Machine-learning estimates, not calculations

Task: estimate the ML-r2SCAN+rVV10 result for Ir3Si(110) (I4/mcm)/InTe(111) (Fm-3m).
Answer: work of interfacial separation 2.51 J m⁻²

Task: estimate the ML-r2SCAN+rVV10 result for Pd3Te2(021) (Cmcm)/InSe(0001) (R3m) (remark: this method failed a lab check: work of separation).
Answer: work of interfacial separation 0.51 J m⁻²

Task: estimate the ML-r2SCAN+rVV10 result for Sb(0001) on a TaSi2(0001) (C40 structure) substrate (remark: this method has passed no lab check, and failed one on pairs that react).
Answer: work of separation (WoS) 1.22 J m⁻²

Task: estimate the ML-r2SCAN+rVV10 result for Ni5Ge3(100) (C2)/CuScS2(11-20) (P3m1) (remark: this method failed a lab check: work of separation).
Answer: work of interfacial separation 1.9 J m⁻²